* La3TiSb5 in P6_3/mcm: ML-DFT-r2SCAN resistivity at 300 K 50 μΩ cm
* CaPaSb2 in Amm2: ML-DFT-r2SCAN estimated band gap 0.00 eV
* Ge6H16BeO8 in P2_1/c: ML-r²SCAN+rVV10 hole mass 4.9 m_e
* RaHg3Se4 in Pmn21: ML-DFT-r2SCAN electronic permittivity by r2SCAN 8.4
* HfPt3 on 3C-SiC(110): ML-r²SCAN with HSE06 band edges (remark: this method failed a lab check) electron barrier 0.63 eV
* ZnCd2Bi12 in P212121: ML-DFT-r2SCAN bulk modulus 31.0 GPa
* TaSe2/single-layer SnSe2 contact: ML-r²SCAN+rVV10 with HSE06 band edges (remark: this method failed a lab check) electron barrier 0.52 eV
* pyrochlore La2Ir2O7, neutral La vacancy, La-rich: ML-DFT-r2SCAN defect formation energy 8.62 eV